Task: estimate the ML-r²SCAN result for Ca2 Ge1 O6 Pt1 (C2/m).
Answer: Young's modulus E 194 GPa